Properties predicted by machine learning for known or invented materials:

- CrPtGa(110) slab in F-43m: ML-DFT-r2SCAN r2SCAN-calculated chlorine adsorption energy ΔE_Cl -1.55 eV
- TaNb2B4 in Immm: ML-DFT-r2SCAN shear elastic modulus 219 GPa
- Ba8AgZn2 in C2/m: ML-DFT-r2SCAN ω_p 1.49 eV
- ErInB2As6O19(10-11) slab in R-3, from the bulk band edges: ML-r²SCAN+U (remark: 4f levels left out) E_vac − E_VBM 7.60 eV
- Ti4SnO10 in P4_2/mnm: ML-r²SCAN+rVV10 compression modulus 233 GPa
- Zr16Al4Co9C3(0001) slab in P6_3/mmc: ML-DFT-r2SCAN surface energy per unit area 2.02 J/m²
- Cs4YLu2GaSi4S16(10-10) slab in P6_3/m, from the bulk band edges: ML-DFT-r2SCAN E_vac − E_VBM 5.57 eV
- bilayer MgPTe3: ML-r²SCAN+rVV10 (remark: this method failed a lab check) separation energy per unit area 0.247 J/m²
- W/CdS(0001) Schottky junction: ML-DFT-r2SCAN γ_int 1.35 J/m²
- ZrCoIrZn(331) slab in F-43m: ML-DFT-r2SCAN surface energy per unit area 2.09 J/m²
- Mo2C(010)/BeAl2O4(010): ML-r²SCAN+rVV10 with HSE06 band edges (remark: this method failed a lab check) electron injection barrier 3.55 eV
- Ti4BBi2 in I4/mcm: ML-DFT-r2SCAN compression modulus 87 GPa
- 1L GaSe/Ag(100): ML-r²SCAN+rVV10 unrelaxed interfacial cleavage energy 0.52 J/m²
- BaTl gate on a-HfO2, interfacial oxygen 2 nm⁻²: ML-DFT-r2SCAN (remark: a learned potential made the glass; this method failed a lab check) effective gate work function φ_m,eff 3.50 eV
- CaFe4Al8 in I4/mmm: ML-DFT-PBEsol electrical resistivity at 300 K 22.9 μΩ·cm
- bilayer TlC4O4F(H2O)2: ML-r²SCAN+rVV10 (remark: this method failed a lab check) separation energy per unit area 0.384 J/m²
- Fe2Cu(110) slab in I4/mmm: ML-DFT-r2SCAN E_vac − E_F 4.77 eV
- Bi(0001)/LaScO3(001): ML-r²SCAN+rVV10 with HSE06 band edges (remark: this method failed a lab check) electron injection barrier 3.23 eV
- amorphous C58P20Ta22: ML-DFT-r2SCAN (remark: a learned potential made the glass) mass density (ρ) 7.81 g/cm^3
- Zn(0001) on a Mg(10-10) substrate: ML-r²SCAN+rVV10 (remark: this method failed a lab check) work of separation per unit area 1.35 J/m²
- Ag17Po12Ge3Pd9(001) slab in P2_1/m: ML-DFT-r2SCAN E_vac − E_F 4.65 eV
- Cs2MnTiSe4 in Fddd: ML-DFT-HSE06 predicted bandgap energy 2.53 eV
- BaTi2O5 (barium dititanate) in Cmce, (001) surface plane, from the bulk band edges: ML-DFT-HSE06 E_vac − E_VBM 5.73 eV
- amorphous Sn0.53Ge0.47O2: ML-r²SCAN+rVV10 (remark: a learned potential made the glass) E 90 GPa
- MgZnTe2 in I-42d, Mg-on-Zn antisite, growth conditions giving the lowest defect formation energy: ML-r²SCAN+rVV10 with HSE06 band edges (remark: further charges may be stable) formation energy for E_F in the middle of the band gap 0.00 eV
- amorphous SiO2/HfO2 with a dipole layer of Ac oxide (3.6×10¹⁴ cations/cm²): ML-DFT-r2SCAN (remark: a learned potential made the glass; this method failed a lab check; the HfO2 is largely crystalline) change in threshold voltage -0.599 V
- amorphous Ga26Sb16As5Se53: ML-DFT-HSE06 (remark: a learned potential made the glass) predicted band gap excluding tail states 2.13 eV
- Ga2Ge2S7 in C2/c, (100) surface: ML-DFT-r2SCAN surface energy per unit area 0.23 J/m²
- a-Si0.7Nb0.3O1.84N0.2 in contact with InGaAs2: ML-r²SCAN with hybrid band edges (remark: a learned potential made the glass; this method failed a lab check) conduction band offset (Si0.7Nb0.3O1.84N0.2 relative to InGaAs2) 2.44 eV
- largely disordered RuSc gate on a-Al2O3, interfacial oxygen 4.5 nm⁻²: ML-DFT-r2SCAN (remark: a learned potential made the glass) work of separation with slabs frozen at the interface geometry 3.71 J/m²
- F-43m CdS(111)A on P4/nmm ThOTe(001): ML-r²SCAN+rVV10 with HSE06 band edges valence band offset E_v(CdS) − E_v(ThOTe) -0.38 eV
- Cu8Sn in R-3, (10-10) surface: ML-DFT-r2SCAN surface energy per unit area 1.32 J/m²